Surrogate-model predictions

1. bixbyite In2O3 (space group #206), pair made of an interstitial C atom and La at the In position: ML-hybrid DFT (HSE06) binding energy of the complex (positive means attraction) for (La_In–C_i)[2+] from La_In[0] + C_i[2+] 0.29 eV
2. monoclinic HfO2 (space group #14), pair made of Y at the Hf position and Ni at the Hf position: ML-predicted hybrid DFT (HSE06) (remark: shallow levels aren't counted) acceptor level (−/0) above Ev 1.02 eV
3. rhombohedral AlLaO3, pair made of an interstitial Fe atom and Si at the O position: ML-predicted hybrid DFT (HSE06) (remark: shallow levels aren't counted) transition level (3+/4+) above Ev 2.17 eV
4. α-quartz O2Si, pair made of Zr at the Si position and Re at the Si position: surrogate hybrid DFT (HSE06) binding energy of the complex (positive means attraction) for neutral defects 0.36 eV
5. HfO4Zr (space group #7), pair made of an interstitial Fe atom and C at the O position, an ordered alloy: ML-hybrid DFT (HSE06) binding energy of the complex (positive means attraction) for (C_O–Fe_i)[−] from C_O[2−] + Fe_i[+] 1.13 eV
6. beta-Ga2O3, pair made of the O self-interstitial and Te at the O position: estimated hybrid DFT (HSE06) binding energy of the complex (positive means attraction) for (Te_O–O_i)[4+] from Te_O[3+] + O_i[+] 1.36 eV
7. theta-Al2O3, pair made of Ti at the Al position and La at the Al position: surrogate hybrid DFT (HSE06) (remark: shallow levels aren't counted) double donor level (+/2+) below Ec 6.36 eV
8. CSi (space group #216), interstitial Ru diffusion, 3C, q = +3: ML-predicted hybrid DFT (HSE06) migration barrier 2.94 eV
9. Ge-I, pair made of an interstitial Na atom and a substitutional P impurity: ML-hybrid DFT (HSE06) binding energy of the complex (positive means attraction) for (P_Ge–Na_i)[2+] from P_Ge[+] + Na_i[+] -0.36 eV
10. WSe2 (space group P63/mmc), Si migration by the interstitial mechanism, bulk 2H, charge +2: ML-DFT (r2SCAN) migration barrier 1.26 eV
11. α-quartz GeO2 (space group P3121), Cl on O's site next to Zn on Ge's site: surrogate hybrid DFT (HSE06) binding energy of the complex (positive means attraction) for (Cl_O–Zn_Ge)[0] from Cl_O[+] + Zn_Ge[−] 2.15 eV
12. wurtzite GaN (space group P63mc), Li on Ga's site next to interstitial K: surrogate hybrid DFT (HSE06) (remark: shallow levels aren't counted) acceptor level (−/0) above Ev 0.67 eV
13. wurtzite AlN, pair made of Y at the Al position and Sn at the Al position: ML-predicted hybrid DFT (HSE06) binding energy of the complex (positive means attraction) for Fermi energy at the conduction band edge 0.29 eV
14. CaF2 (space group #225), interstitial Au diffusion, fluorite-type, q = +1: surrogate DFT (r2SCAN) migration barrier 1.37 eV
15. HfO4Si (space group #141), pair made of Ti at the Hf position and S at the O position: ML-hybrid DFT (HSE06) binding energy of the complex (positive means attraction) for (S_O–Ti_Hf)[0] from S_O[0] + Ti_Hf[0] 0.69 eV
16. zinc-blende GeSi, pair made of a Ge vacancy and Pd at the Si position, an ordered alloy: ML-hybrid DFT (HSE06) (remark: shallow levels aren't counted) acceptor level (−/0) above Ev 0.26 eV
17. m-O2Zr, pair made of a Zr vacancy and Sr at the Zr position: ML-predicted hybrid DFT (HSE06) (remark: shallow levels aren't counted) transition level (6−/4−) above Ev 2.79 eV
18. zincite (OZn), pair made of an O vacancy and C at the O position: surrogate hybrid DFT (HSE06) binding energy of the complex (positive means attraction) for (C_O–V_O)[2+] from C_O[0] + V_O[2+] 0.29 eV
19. β-Si3N4 (space group P63/m), In on Si's site next to interstitial K: estimated hybrid DFT (HSE06) binding energy of the complex (positive means attraction) for (In_Si–K_i)[2−] from In_Si[−] + K_i[−] 0.23 eV
20. zinc-blende BN, pair made of an interstitial Li atom and Si at the B position: ML-predicted hybrid DFT (HSE06) (remark: shallow levels aren't counted) transition level (0/2+) above Ev 4.05 eV
21. diamond cubic Si, pair made of an interstitial Cr atom and an interstitial Cr atom: ML-hybrid DFT (HSE06) binding energy of the complex (positive means attraction) for (Cr_i–Cr_i)[0] from Cr_i[0] + Cr_i[0] 0.98 eV
22. anatase (O2Ti), pair made of W at the Ti position and Al at the Ti position: ML-estimated hybrid DFT (HSE06) binding energy of the complex (positive means attraction) for (Al_Ti–W_Ti)[+] from Al_Ti[−] + W_Ti[2+] 0.32 eV
23. rutile O2Sn, pair made of an interstitial Mn atom and an interstitial C atom: ML-hybrid DFT (HSE06) (remark: shallow levels aren't counted) triple donor level (2+/3+) above Ev 1.8 eV
24. zinc-blende AsGa (space group #216), pair made of an interstitial K atom and Si at the Ga position: ML-hybrid DFT (HSE06) binding energy of the complex (positive means attraction) for (Si_Ga–K_i)[0] from Si_Ga[+] + K_i[+] + 2 e⁻ -0.09 eV
25. zinc-blende AlAs, pair made of an interstitial Cu atom and Hf at the Al position: estimated hybrid DFT (HSE06) binding energy of the complex (positive means attraction) for (Hf_Al–Cu_i)[0] from Hf_Al[+] + Cu_i[−] 0.91 eV
26. zinc-blende InP (space group F-43m), Cl on P's site next to Nb on In's site: surrogate hybrid DFT (HSE06) binding energy of the complex (positive means attraction) for neutral defects 0.72 eV